Formula; Theory; Remark; Threshold shift [V]
(Ge,Zr)Ox-inserted amorphous SiO2/HfO2 (inserted cations: 75% Ge, 25% Zr); ML-DFT (r2SCAN); "a learned potential made the glass; this method failed a lab check; the HfO2 is largely crystalline"; -0.076